## Y₉BeGeAs₅S₉ (P2₁)
ML-TASK results
predicted band gap: 0.9 eV

## ScIn₃N₄ (Cm)
ML-DFT-r2SCAN results
predicted band gap: 1.0 eV